hexagonal V5N3 (space group P63/mcm, No. 193) by ML-r2SCAN meta-GGA → lightness (L*) 83
Y6SiTe3Se2 (space group C2/m) by ML-r2SCAN meta-GGA → lightness (L*) 59
LaNbMg2 (space group Fm-3m) by ML-r2SCAN meta-GGA → lightness (L*) 81
CaScAl4 (space group F-43m) by ML-r2SCAN meta-GGA → lightness (L*) 81
tetragonal CaYZn3Au (space group P4/mmm, No. 123) by ML-r2SCAN meta-GGA → lightness (L*) 81
Dy3Cr7B2 (space group P63/mmc) by ML-r2SCAN meta-GGA → lightness (L*) 78
Ba2NiUS5 (space group P-6m2) by ML-r²SCAN+rVV10 → lightness (L*) 56
orthorhombic SrMnGa3 (space group Cmcm, No. 63) by ML-r2SCAN meta-GGA → lightness (L*) 78
orthorhombic TiCrB (space group Pnma, No. 62) by ML-r2SCAN meta-GGA → lightness (L*) 79
La15Cu6Sb2N (space group I4/mcm) by ML-r2SCAN meta-GGA → lightness (L*) 78
orthorhombic CoSe2 (space group Pnnm, No. 58) by ML-r2SCAN meta-GGA → lightness (L*) 71
tetragonal Hf4GaPN2 (space group I-4m2, No. 119) by ML-r2SCAN meta-GGA → lightness (L*) 78
monoclinic La6ScAs2S3 (space group C2/m, No. 12) by ML-r²SCAN+rVV10 → lightness (L*) 56
tetragonal InMg2GaZn (space group I4mm, No. 107) by ML-r2SCAN meta-GGA → lightness (L*) 90
monoclinic Ca2PtPZn (space group P21/m, No. 11) by ML-r2SCAN meta-GGA → lightness (L*) 69
tetragonal Ca3Mn2Ga2Sn2Ge (space group P-4m2, No. 115) by ML-r2SCAN meta-GGA → lightness (L*) 77